* SnCaFe4 (space group F-43m, cubic): ML-DFT (r2SCAN) spin polarisation of current 57 %
* Al3Cr2GaAg3H3 (space group P-31m, trigonal): ML-DFT (r2SCAN) states at the Fermi level 0.19 per eV per atom
* Dy3CdO2(BH4)2Br4F (space group Pm, monoclinic): ML-r²SCAN+rVV10 vibrational free energy (600 K) 4 meV/atom
* Ag2YGaSe4 (space group P2_1/m, monoclinic): ML-r²SCAN+rVV10 hole density of states mass 0.9 m_e